Machine-learning estimates for materials that may not exist:

ML-r²SCAN+rVV10 and r²SCAN run on K2Se2 [P-62m] finished: maximum e31,f = 0.05 C/m2
ML-r²SCAN+rVV10 run on Tl2YScTe4 [R-3m] finished: cohesive energy = 4.1 eV atom⁻¹